{"formula": "NbAl3O6", "sg": "P21/m", "case": "native O interstitial (O_i)", "xc": "ML-DD-RSH-CAM", "remark": "further charges may be stable", "trap level Et − Ev (+/0) [eV]": 1.0}
{"formula": "lanthanum niobate", "sg": "C2/c", "case": "substitutional W on the Nb site (W_Nb)", "xc": "ML-HSE06", "remark": "further charges may be stable", "trap level Et − Ev (+/0) [eV]": 4.1}
{"formula": "ordered BeGeAs1.5P0.5", "sg": "C2", "case": "substitutional Mn on the Ge site (Mn_Ge)", "xc": "ML-DD-RSH-CAM", "remark": "further charges may be stable", "trap level Et − Ev (+/0) [eV]": 0.0}
{"formula": "Sr4GeS2", "sg": "P1", "case": "native Ge interstitial (Ge_i)", "xc": "ML-HSE06", "remark": "further charges may be stable", "trap level Et − Ev (+/0) [eV]": 0.4}
{"formula": "CaAs2O6", "sg": "P-31m", "case": "substitutional vanadium on the Ca site", "xc": "ML-r²SCAN with HSE06 band edges", "remark": "further charges may be stable", "trap level Et − Ev (+/0) [eV]": 3.2}
{"formula": "ordered Mg0.25Cd0.25Zn0.5Se", "sg": "I-42m", "case": "substitutional vanadium on the Mg site", "xc": "ML-HSE06", "remark": "further charges may be stable", "trap level Et − Ev (+/0) [eV]": 1.5}
{"formula": "MgLiKS2", "sg": "I-4m2", "case": "substitutional La on the K site (La_K)", "xc": "ML-HSE06", "remark": "further charges may be stable", "trap level Et − Ev (+/0) [eV]": 4.0}
{"formula": "ZrMgGe2Se2S4", "sg": "P-3m1", "case": "substitutional N on the Se site (N_Se)", "xc": "ML-DD-RSH-CAM", "remark": "further charges may be stable", "trap level Et − Ev (+/0) [eV]": 0.3}
{"formula": "SrZr(PO4)2", "sg": "P-1", "case": "Ho on Zr's site", "xc": "ML-HSE06", "remark": "further charges may be stable; 4f levels left out", "trap level Et − Ev (+/0) [eV]": 0.4}
{"formula": "Cd3Se2S", "sg": "Cc", "case": "interstitial H", "xc": "ML-DD-RSH-CAM", "remark": "further charges may be stable", "trap level Et − Ev (+/0) [eV]": 2.2}
{"formula": "InK3N3F15", "sg": "P21/c", "case": "native In interstitial (In_i)", "xc": "ML-r²SCAN with HSE06 band edges", "remark": "further charges may be stable", "trap level Et − Ev (+/0) [eV]": 4.4}
{"formula": "ScPSe3S", "sg": "P-1", "case": "Mn on Sc's site", "xc": "ML-HSE06", "remark": "further charges may be stable", "trap level Et − Ev (+/0) [eV]": 0.0}